Approximate values from a learned model for materials that may not exist

| compound | space group | system | method | valence band maximum below the vacuum level [eV] |
|---|---|---|---|---|
| Ac2Be2O5 | C2/c | (100) surface | ML-DFT-r2SCAN | 4.72 |
| (041)-oriented RbBiHgSe3 surface | Cmcm | - | ML-r2SCAN+rVV10 | 4.90 |